Compound, Symmetry, System, Theory, Remark, Result
AgGa₅Se₈, P4̄2m, gallium self-interstitial (Gaᵢ), ML-HSE06, further charges may be stable, (+/0) level relative to the valence band maximum 1.47 eV
Nb3Sb2Te5, I-43m, N on Te's site, ML-HSE06, further charges may be stable, (+/0) level relative to the valence band maximum 0.47 eV
Y2PbTe, R-3m, (10-14) surface, ML-r²SCAN, -, surface formation energy 0.56 J m-2
Zn2Si2As3P, C2, Li on Zn's site, ML-r²SCAN with HSE06 band edges, further charges may be stable, (0/−) level relative to the valence band maximum 0.02 eV
TiAl₂/ZnTe(110) contact, -, -, ML-r²SCAN with HSE06 band edges, this method failed a lab check, E_c − E_F at the interface 1.01 eV
AuGa/CdZnTe₂(110) contact, -, -, ML-r²SCAN with HSE06 band edges, this method failed a lab check, E_c − E_F at the interface 0.67 eV
"a-Se-Ge-Sb-Si (22 at.% Ge, 17 at.% Sb and 4 at.% Si, balance Se)", -, -, ML-HSE06, a learned potential made the glass, predicted gap without tail states 1.98 eV
Nb₄Ti₄N₇, R3m, -, ML-r²SCAN, -, ΔE_f -1.59 eV/atom
Ca₁₅Y₂MnGe₉BiB(0 0 1) slab, P4/nmm, -, ML-r²SCAN+rVV10, -, vacuum work function 3.08 eV
"a-Te-Se-Ge (28 at.% Se and 25 at.% Ge, balance Te)", -, -, ML-r²SCAN with HSE06's shift, a learned potential made the glass; this method failed a lab check, predicted Tauc bandgap E_g 0.86 eV
YLaO₄, C2/c, "pair of La_Y and Y_La antisite defects, charge: 0", ML-r²SCAN, -, defect formation energy E_form of a closely spaced antisite pair 0.44 eV
Nb₆Rb₇Al₁₆, Fm3̄m, -, ML-PBEsol, -, modulus of rigidity 23.3 GPa
tellurium trioxide (TeO₃), Ama2, -, ML-r²SCAN+U+rVV10, -, modulus of rigidity 61 GPa
Fe₅AlY₂, Pbam, -, ML-r²SCAN, -, plasma frequency 2.44 eV
"a-Se-Te-Ge-Sb (24 at.% Te, 18 at.% Ge and 7 at.% Sb, balance Se)", -, -, an ML model of a learned potential, -, density 4.62 g/cm³
C₆H₂O₂N₂Cl₂, P1̄, -, ML-HSE06, -, predicted energy gap 2.84 eV
monolayer PdSe₂ supported on Ti₃C₂Cl₂, -, -, ML-r²SCAN+rVV10, -, rigid work of separation 0.21 J m-2
LaGa2 on InAlP2(001), -, -, ML-r²SCAN, -, interfacial energy -0.32 J m-2
CuRh₂Zn₇, P3m1, -, ML-r²SCAN, -, modulus of rigidity 36.0 GPa
Zn₈TeSe₇, F4̄3m, tin-for-zinc substitution (Sn_Zn), ML-r²SCAN with HSE06 band edges, further charges may be stable, (0/−) level relative to the valence band maximum 2.27 eV
RhInGa, P63/mmc, "neutral Rh vacancy, Rh-rich", ML-r²SCAN, -, ΔE_f 1.23 eV
GaAlTeO₆, P4₂nm, -, ML-r²SCAN, -, static k value 10.8
Ba(NH₂)F, Pna2₁, -, ML-r²SCAN, without LO-TO splitting, ω_max(Γ) 3568 cm^-1
BaW₂TeO₉, P2₁, potassium-for-barium substitution (K_Ba), ML-r²SCAN with HSE06 band edges, further charges may be stable, (0/−) level relative to the valence band maximum 1.02 eV